Estimates, from a fitted model

Columns: ML-estimated volume per atom V₀ [Å³]; ML-estimated characteristic Debye temperature [K]; ML-estimated bulk modulus [GPa]; ML-estimated highest optical mode frequency [cm^-1]; ML-estimated formation energy [eV/atom]
Gd<sub>4</sub>Cl<sub>3</sub>O<sub>2</sub>: 21, 247, 55, 399, -2.7
Cmc2<sub>1</sub> Ba<sub>2</sub>ScInTe<sub>5</sub>: 35, 180, 31.8, 235, -1.4
AlSi<sub>2</sub>I<sub>3</sub>Br<sub>8</sub>: 36, 114, 9.7, 547, -0.9
K<sub>7</sub>In<sub>3</sub>Se<sub>8</sub>: 33, 169, 19.6, 223, -1.2
LiNb<sub>0.69</sub>Ta<sub>0.31</sub>O<sub>3</sub>: 10.6, 513, 125, 883, -2.8
Na<sub>3</sub>Mn<sub>3</sub>V<sub>4</sub>O<sub>16</sub>: 12.1, 447, 68, 913, -2.3
Zn<sub>2</sub>GaPN<sub>4</sub>: 10.7, 628, 195, 958, -0.69
TlFeAgF<sub>6</sub>: 15.2, 212, 45.1, 548, -2.0
Co<sub>3</sub>H<sub>18</sub>C<sub>6</sub>S<sub>3</sub>N<sub>4</sub>O<sub>9</sub>: 10.5, 309, 20.7, 3298, -0.62
LuSn3: 25, 181, 60, 142, -0.46
Te<sub>6</sub>I<sub>2</sub>O<sub>11</sub>: 17.9, 208, 36.8, 696, -1.0
GaSb<sub>2</sub>Te<sub>2</sub>Br<sub>4</sub>: 33, 140, 18.2, 250, -0.55
CaHg<sub>2</sub>SeO<sub>6</sub>: 14.6, 246, 78, 829, -1.3
Ca<sub>3</sub>Bi<sub>2</sub>Br<sub>2</sub>O<sub>5</sub>: 19.4, 229, 40.9, 620, -2.3
K2ZnV2O7: 16.3, 314, 34.6, 947, -2.3
As<sub>2</sub>FeO<sub>17</sub>Pr<sub>7</sub>: 14.6, 379, 123, 801, -3.1